# Surrogate-model predictions for known or invented materials (not simulated directly)

[ML-DFT (r2SCAN)] Ir2 Y2 Zn1 (#15): imaginary part of the dielectric function at 633 nm = 18.7